Surrogate-model predictions

Within estimated HSE06, Br on Te's site next to Cl on Te's site in zinc-blende CdTe (F-43m) (remark: shallow levels aren't counted) is found to have a +2/0 thermodynamic level (from VBM) of 1.41 eV.

A single Si atom replacing O and Ca substituting for Hf side by side in monoclinic HfO2 (P21/c) was studied in ML-HSE06 (remark: shallow levels aren't counted), where its transition level above valence band (+4/+2) equals 2.41 eV.